Estimated by a model fitted to DFT

cubic ZrIr3 (100) covered by cubic LaCd (111) was studied in estimated r2SCAN+rVV10, where its work of interfacial separation equals 3.9 J/m^2.
Within estimated r2SCAN+rVV10, tetragonal SnO (001) covered by cubic ScSb (100) (remark: this method failed a lab check: work of separation) is found to have a work of interfacial separation of 0.4 J/m^2.
Within estimated r2SCAN+rVV10, P4/nmm PrOCl(001) on Fm-3m LiF(100) is found to have a work of interfacial separation of 0.3 J/m^2.
Within estimated r2SCAN+rVV10, tetragonal K2PdCl4 (001) covered by tetragonal Ta2Se (001) (remark: this method failed a lab check: work of separation) is found to have a work of interfacial separation of 0.2 J/m^2.
a Pt (001)/MoN-terminated MoN (11−20) stack was studied in estimated r2SCAN+rVV10 (remark: this method has passed no lab check, and failed one on pairs that react), where its work of separation (WoS) equals 4.2 J/m^2.
Within estimated r2SCAN+rVV10, cubic FeNi3 (110) covered by cubic NiAl (110) is found to have a work of interfacial separation of 3.6 J/m^2.
Within estimated r2SCAN+rVV10, an Os (0001)/MoO2 (100) stack (remark: this method has passed no lab check, and failed one on pairs that react) is found to have a work of separation (WoS) of 2.1 J/m^2.
Within estimated r2SCAN+rVV10, cubic YbIn (110) covered by orthorhombic Cu2SnTe3 (010) is found to have a work of interfacial separation of 1.3 J/m^2.
Within estimated r2SCAN+rVV10, cubic GaN (110) covered by tetragonal InGaP2 (100) [zincblende (110)] is found to have a work of interfacial separation of 1.5 J/m^2.
Within estimated r2SCAN+rVV10, orthorhombic LiC (101) covered by cubic CaS (100) is found to have a work of interfacial separation of 0.6 J/m^2.
cubic YZn (100) covered by cubic ScB12 (100) was studied in estimated r2SCAN+rVV10, where its work of interfacial separation equals 4 J/m^2.
monoclinic Ba2Bi2O5 (100) covered by hexagonal Sc5Si3 (10-10) was studied in estimated r2SCAN+rVV10 (remark: this method failed a lab check: work of separation), where its work of interfacial separation equals 2.3 J/m^2.